ML-r2SCAN predicts that tetragonal Ca₂AlSbN₄(110) surface (space group I-4) has an ionization energy of 4.1 eV.
ML-r²SCAN+U+rVV10 gives triclinic Cs₂Si₅Co₂O₆(SbO₄)₂(11-3) surface (space group P-1) an ionization energy of 4.9 eV.
ML-r²SCAN+rVV10 gives orthorhombic La₂NiSO₅(101) surface (space group Cmce) an ionization energy of 4.3 eV.
ML-r2SCAN predicts that cubic Bi₁₂RuS₂₀(110) surface (space group I23) has an ionization energy of 5.0 eV.
ML-r²SCAN+rVV10 gives NaCl-type barium polonide(100) surface an ionization energy of 4.4 eV.
ML-r²SCAN+rVV10 gives the (001) surface of InTeCl (space group Pbca) an ionization energy of 6.9 eV.
ML-r2SCAN gives rhombohedral FeRe₃O₁₂(11-20) surface (space group R3c) an ionization energy of 8.5 eV.
ML-r²SCAN+rVV10 predicts that the (0001) surface of SnMo3Te6I2 (space group P63/mmc) has an ionization energy of 4.9 eV.
ML-r²SCAN+rVV10 predicts that the (110) surface of C16H16BrNO2 (space group P-1) has an ionization energy of 5.5 eV.
ML-r2SCAN predicts that the (210) surface of K2YPuO6 (space group Fm-3m) has an ionization energy of 4.5 eV.
ML-r²SCAN+rVV10 predicts that triclinic SmWO₃N(011) surface (space group P-1) (remark: 4f levels left out) has an ionization energy of 6.3 eV.
ML-r2SCAN gives monoclinic ZnCdAgF₆(100) surface (space group P2₁/c) an ionization energy of 7.9 eV.
ML-r2SCAN gives the (001) surface of Mn3Zn3Se4S2 (space group P21) an ionization energy of 6.0 eV.
ML-r2SCAN gives cubic SrHgO₂(100) surface (space group Fd-3m) an ionization energy of 4.6 eV.
ML-r2SCAN gives orthorhombic Ag₂Zr₂O₅(010) surface (space group Imm2) an ionization energy of 5.8 eV.
ML-r²SCAN+rVV10 predicts that the (0001) surface of Rb2O (space group P63/mmc) has an ionization energy of 1.5 eV.
ML-r2SCAN gives trigonal LiLuSe₂(0001) surface (space group P-3m1) an ionization energy of 4.1 eV.
ML-r²SCAN+rVV10 gives orthorhombic Ba₄(O₂)F₆(021) surface (space group Cmmm) an ionization energy of 4.3 eV.
ML-r2SCAN gives the (100) surface of Sr2Bi2O5 (space group P21/m) an ionization energy of 5.2 eV.
ML-r2SCAN predicts that the (012) surface of ScGa6C2N9 (space group P-1) has an ionization energy of 5.3 eV.
ML-r²SCAN+rVV10 gives the (131) face of orthorhombic silver tetrachloroaluminate (AgAlCl₄) (space group Cmmm) an ionization energy of 6.9 eV.
ML-r2SCAN predicts that trigonal NiSnTeO₆(11-22) surface (space group P312) has an ionization energy of 6.7 eV.
ML-r2SCAN predicts that monoclinic K₃EuO₄(10-1) surface (space group P2/c) has an ionization energy of 3.0 eV.
ML-r2SCAN predicts that the (0001) surface of V2Fe3AsO12 (space group P6322) has an ionization energy of 7.5 eV.